| compound | symmetry | system | functional | E_form [eV] |
|---|---|---|---|---|
| tetragonal Al₃AuNb₂ | P4/mmm, #123 | neutral Au vacancy, in the gold-rich limit | ML-r²SCAN | 1.28 |
| monoclinic lanthanum arsenate | P2/c, #13 | neutral O vacancy, in the oxygen-rich limit | ML-r²SCAN | 2.35 |
| orthorhombic calcium manganate | - | neutral O vacancy, in the oxygen-rich limit | ML-r2SCAN+U | 2.50 |
| LuGa3O6 | F222 | neutral O vacancy, O-rich | ML-r²SCAN | 4.79 |
| triclinic TcPd₈Se₁₅ | P1, #1 | neutral Se vacancy, in the selenium-rich limit | ML-r2SCAN+rVV10 | 1.55 |
| orthorhombic VLiRb₂S₄ | Fddd, #70 | neutral Li vacancy, in the lithium-rich limit | ML-r2SCAN+rVV10 | 3.80 |
| rhombohedral cadmium zirconate | R3̄c, #167 | neutral O vacancy, in the oxygen-rich limit | ML-r²SCAN | 5.03 |
| Pt2AgZn | R-3m | neutral Ag vacancy, Ag-rich | ML-r²SCAN | 0.91 |
| rhombohedral CuTl₇Ge₇Te₈ | R3̄m, #166 | neutral Tl vacancy, in the thallium-rich limit | ML-r2SCAN+rVV10 | 0.53 |
| cubic FeMnTiHf | F4̄3m, #216 | neutral Hf vacancy, in the hafnium-rich limit | ML-r²SCAN | 2.46 |
| TaS | P-3m1 | neutral S vacancy, S-rich | ML-r2SCAN+rVV10 | 3.48 |
| orthorhombic NpCsSbO₆ | Imma, #74 | neutral O vacancy, in the oxygen-rich limit | ML-r²SCAN | 2.78 |
| cubic GaNb₆Ge | Pm3̄, #200 | neutral Ga vacancy, in the gallium-rich limit | ML-r²SCAN | 3.61 |
| tetragonal Rh₂NiTi | P4₂/mmc, #131 | neutral Ti vacancy, in the titanium-rich limit | ML-r²SCAN | 4.44 |
| rhombohedral MgGeAs₂S₇ | R3, #146 | neutral Ge vacancy, in the germanium-rich limit | ML-r2SCAN+rVV10 | 2.04 |
| rhombohedral trinickel tetraselenide | R3̄m, #166 | neutral Se vacancy, in the selenium-rich limit | ML-r2SCAN+rVV10 | 1.72 |
| rhombohedral HoAgO₂ | R3̄m, #166 | neutral O vacancy, in the oxygen-rich limit | ML-r²SCAN | 4.72 |
| rhombohedral InLa₂S | R3̄m, #166 | neutral In vacancy, in the indium-rich limit | ML-r²SCAN | 1.79 |
| cubic Mo₄GaS₈ | F4̄3m, #216 | neutral Ga vacancy, in the gallium-rich limit | ML-r²SCAN | 3.09 |
| tetragonal ScSbS | P4/nmm, #129 | neutral Sb vacancy, in the antimony-rich limit | ML-r2SCAN+rVV10 | 0.00 |
| monoclinic AuW₃Cu₂O₁₁ | P2/m, #10 | neutral O vacancy, in the oxygen-rich limit | ML-r²SCAN | 3.55 |
| AcMg6Ga4 | P-6m2 | neutral Mg vacancy, Mg-rich | ML-r²SCAN | 0.75 |
| orthorhombic AuLa₃N | Cmcm, #63 | neutral Au vacancy, in the gold-rich limit | ML-r²SCAN | 2.20 |
| triclinic ZnCu₂SiTe₂S₂ | P1, #1 | neutral Cu vacancy, in the copper-rich limit | ML-r²SCAN | 0.21 |
| hexagonal GaZn₆Ag₆ | P6/mmm, #191 | neutral Zn vacancy, in the zinc-rich limit | ML-r²SCAN | 0.45 |
| orthorhombic CuSr₂P₂ | Cmce, #64 | neutral P vacancy, in the phosphorus-rich limit | ML-r²SCAN | 1.96 |
| ScNb3O9 | Pnma | neutral O vacancy, O-rich | ML-r²SCAN | 5.06 |
| monoclinic Ti₃W₅B₄ | Pm, #6 | neutral B vacancy, in the boron-rich limit | ML-r²SCAN | 2.96 |
| orthorhombic Be₁₂Sb₄O₂₁ | Cmc2₁, #36 | neutral O vacancy, in the oxygen-rich limit | ML-r2SCAN+rVV10 | 3.75 |
| orthorhombic CrIn₂TeO₈ | Cmmm, #65 | neutral O vacancy, in the oxygen-rich limit | ML-r²SCAN | 2.82 |
| trigonal Fe₂PrO₃ | P3̄m1, #164 | neutral O vacancy, in the oxygen-rich limit | ML-r²SCAN | 4.65 |
| orthorhombic Cu₅Y₁₀O₁₉ | Immm, #71 | neutral O vacancy, in the oxygen-rich limit | ML-r²SCAN | 2.85 |